# Output of a DFT surrogate for possibly hypothetical materials (not calculations)

amorphous Y0.3Ti0.29Zn0.26Si0.15O1.59 by ML-r²SCAN+rVV10 (remark: a learned potential made the glass) => Young's modulus of elasticity 106 GPa
amorphous Si64Al36 oxynitride with 46% N by ML-r²SCAN+rVV10 (remark: a learned potential made the glass) => Young's modulus of elasticity 170 GPa